InP(111)A (F-43m) with a GdTaO4(010) (P2/c) overlayer, coincidence cell 2 | ML-r2SCAN+rVV10 (remark: this method failed a lab check) | interfacial work of separation: 0.69 J/m^2
I-42d MgSiAs2(101) on R-3m GeSb2Te4(0001) | ML-r2SCAN+rVV10 (remark: this method failed a lab check) | interfacial work of separation: 0.41 J/m^2
LiF(100) (Fm-3m) with a Rb2ZnCl4(001) (Pnma) overlayer | ML-r2SCAN+rVV10 (remark: this method failed a lab check) | interfacial work of separation: 0.19 J/m^2
ScPtSb(110) (F-43m) with a BAs(110) (F-43m) overlayer | ML-r2SCAN+rVV10 (remark: this method failed a lab check) | interfacial work of separation: 1.52 J/m^2
ScSi(001) (Cmcm) with a CoAl(100) (Pm-3m) overlayer, coincidence cell 4 | ML-r2SCAN+rVV10 (remark: this method failed a lab check) | interfacial work of separation: 4.71 J/m^2
CuGaSe2(110) (I-42d) with an InGaP2(100) (P-4m2) [zincblende (110)] overlayer, coincidence cell 2 | ML-r2SCAN+rVV10 (remark: this method failed a lab check) | interfacial work of separation: 1.47 J/m^2
IrO2(110) (P42/mnm) with a NbP(103) (I41md) overlayer | ML-r2SCAN+rVV10 (remark: this method failed a lab check) | interfacial work of separation: 2.39 J/m^2
P-6m2 MoP(10-10) on P-4m2 Ga2AsP(001) [zincblende (100)] | ML-r2SCAN+rVV10 (remark: this method failed a lab check) | interfacial work of separation: 1.25 J/m^2
P63/mmc WS2(0001) on Pm-3m CoAl(110) | ML-r2SCAN+rVV10 (remark: this method failed a lab check) | interfacial work of separation: 0.89 J/m^2
I-42m Cu2CdGeTe4(001) on Fm-3m BaO(100) | ML-r2SCAN+rVV10 (remark: this method failed a lab check) | interfacial work of separation: 0.70 J/m^2
Cu(110) (Fm-3m) with a SnO2(100) (P42/mnm) overlayer, coincidence cell 3 | ML-r2SCAN+rVV10 (remark: this method failed a lab check) | interfacial work of separation: 1.56 J/m^2
Fd-3m C(111) on Ibam Ba2ZnBi2(010) | ML-r2SCAN+rVV10 (remark: this method failed a lab check) | interfacial work of separation: 1.88 J/m^2
Mg3Nb6O11(11-20) (P-3m1) with an YZn(100) (Pm-3m) overlayer | ML-r2SCAN+rVV10 (remark: this method failed a lab check) | interfacial work of separation: 2.68 J/m^2
BeSe(100) (F-43m) with a PtSi(101) (Pnma) overlayer | ML-r2SCAN+rVV10 (remark: this method failed a lab check) | interfacial work of separation: 1.10 J/m^2
WSe2(0001) (P63/mmc) with a Nb2C(100) (Pnma) overlayer | ML-r2SCAN+rVV10 (remark: this method failed a lab check) | interfacial work of separation: 1.25 J/m^2
YGe(001) (Cmcm) with a Ni3B(010) (Pnma) overlayer | ML-r2SCAN+rVV10 (remark: this method failed a lab check) | interfacial work of separation: 3.75 J/m^2